Estimates for ideal, clean interfaces

crystal; functional; remark; work of interfacial separation [J/m2]
B35 CoSn(10-10)/cubic Mg3NF3(100); surrogate r2SCAN+rVV10; this method failed a lab check: work of separation; 1.21
Pm-3m BaNbO3(100) on Pnma SrZrO3(101); surrogate r2SCAN+rVV10; this method failed a lab check: work of separation; 2.89
cubic Bi4Si3O12(110)/antifluorite Na2Te(110); surrogate r2SCAN+rVV10; -; 0.79
cubic Co2MnSi(111)/body-centered cubic Li(110); surrogate r2SCAN+rVV10; -; 2.53